# A fitted model's guesses for possibly hypothetical materials

With ML-DFT-r2SCAN, we obtain for RhSrRa<sub>3</sub>O<sub>6</sub> (No. 167) (at 300 K) a phonon thermal conductivity of the isotopically pure crystal of 3 W/(m K).
With ML-DFT-r2SCAN, we obtain for Sb4Br3ClO4 (P21/c) (temperature: 300) an average lattice thermal conductivity κ<sub>L</sub> at 300 K without isotope scattering (Boltzmann transport equation, r2SCAN) of 0.7 W/(m K).
With ML-r2SCAN+rVV10, we obtain for GaAl4As5 (Imm2) an average lattice thermal conductivity κ<sub>L</sub> at 300 K without isotope scattering (Boltzmann transport equation, r2SCAN) of 46 W/(m K).
Calculations on CdCa<sub>2</sub>S<sub>3</sub> (No. 164) (at 300 K) with ML-r2SCAN+rVV10 yield a phonon thermal conductivity of the isotopically pure crystal of 4 W/(m K).
With ML-r2SCAN+rVV10, we obtain for CuUI6 (C2) (at 300 K) a phonon thermal conductivity of the isotopically pure crystal of 0.5 W/(m K).
Calculations on Cd<sub>12</sub>CaSr<sub>3</sub>S<sub>16</sub> (No. 146) with ML-r2SCAN+rVV10 yield an average lattice thermal conductivity κ<sub>L</sub> at 300 K without isotope scattering (Boltzmann transport equation, r2SCAN) of 1.5 W/(m K).
With ML-r2SCAN+rVV10, we obtain for MgGeO<sub>2</sub> (No. 33) an average lattice thermal conductivity κ<sub>L</sub> at 300 K without isotope scattering (Boltzmann transport equation, r2SCAN) of 11 W/(m K).
Calculations on PSbO<sub>4</sub> (No. 14) (at 300 K) with ML-DFT-r2SCAN yield a phonon thermal conductivity of the isotopically pure crystal of 1.5 W/(m K).
Calculations on Be2Ag4SnGeS8 (P-421m) (at 300 K) with ML-DFT-r2SCAN yield a phonon thermal conductivity of the isotopically pure crystal of 0.9 W/(m K).
With ML-DFT-r2SCAN, we obtain for AlLaSr<sub>3</sub>GeO<sub>8</sub> (No. 4) an average lattice thermal conductivity κ<sub>L</sub> at 300 K without isotope scattering (Boltzmann transport equation, r2SCAN) of 1.3 W/(m K).
With ML-r2SCAN+rVV10, we obtain for AuW<sub>2</sub>HgScSe<sub>6</sub> (No. 160) (at 300 K) a phonon thermal conductivity of the isotopically pure crystal of 1.9 W/(m K).
Calculations on IrTlYCa<sub>3</sub>O<sub>8</sub> (No. 164) (at 300 K) with ML-DFT-r2SCAN yield a phonon thermal conductivity of the isotopically pure crystal of 4 W/(m K).
With ML-DFT-r2SCAN, we obtain for CoY2Se3O (C2/c) (at 300 K) a phonon thermal conductivity of the isotopically pure crystal of 1.7 W/(m K).
With ML-r2SCAN+rVV10, we obtain for AsO<sub>2</sub>F (No. 52) (at 300 K) a phonon thermal conductivity of the isotopically pure crystal of 8 W/(m K).
With ML-r2SCAN+U, we obtain for YMn₃(GaO₃)₄ (I4̄3m) (at 300 K) a phonon thermal conductivity of the isotopically pure crystal of 5 W/(m K).
With ML-r2SCAN+U+rVV10, we obtain for GaRbCl<sub>3</sub> (No. 194) (at 300 K) a phonon thermal conductivity of the isotopically pure crystal of 0.6 W/(m K).
Calculations on Nd4Ti6Br3ClO16 (P-3m1) (temperature: 300) with ML-DFT-r2SCAN yield an average lattice thermal conductivity κ<sub>L</sub> at 300 K without isotope scattering (Boltzmann transport equation, r2SCAN) of 3 W/(m K).
With ML-DFT-r2SCAN, we obtain for SnZnHg<sub>2</sub>Cs<sub>2</sub>P<sub>4</sub> (No. 21) (temperature: 300) an average lattice thermal conductivity κ<sub>L</sub> at 300 K without isotope scattering (Boltzmann transport equation, r2SCAN) of 0.7 W/(m K).
Calculations on Fe<sub>2</sub>Nb<sub>12</sub>Y<sub>2</sub>O<sub>35</sub> (No. 198) (at 300 K) with ML-DFT-r2SCAN yield a phonon thermal conductivity of the isotopically pure crystal of 1.3 W/(m K).
With ML-DFT-r2SCAN, we obtain for monoclinic RbLi₂Be₆(BO₃)₅ (C2) an average lattice thermal conductivity κ<sub>L</sub> at 300 K without isotope scattering (Boltzmann transport equation, r2SCAN) of 3 W/(m K).
With ML-DFT-r2SCAN, we obtain for C<sub>2</sub>H<sub>9</sub>N<sub>4</sub>O<sub>5</sub>P (No. 140) (at 300 K) a phonon thermal conductivity of the isotopically pure crystal of 2.6 W/(m K).
With ML-DFT-r2SCAN, we obtain for Na<sub>8</sub>SiO<sub>6</sub> (No. 185) an average lattice thermal conductivity κ<sub>L</sub> at 300 K without isotope scattering (Boltzmann transport equation, r2SCAN) of 3.2 W/(m K).
Calculations on Pb<sub>2</sub>Ni<sub>3</sub>S<sub>2</sub>O<sub>6</sub> (No. 12) (at 300 K) with ML-r2SCAN+U yield a phonon thermal conductivity of the isotopically pure crystal of 1.4 W/(m K).
With ML-r2SCAN+rVV10, we obtain for MgHgBaSb<sub>2</sub> (No. 62) (temperature: 300) an average lattice thermal conductivity κ<sub>L</sub> at 300 K without isotope scattering (Boltzmann transport equation, r2SCAN) of 0.6 W/(m K).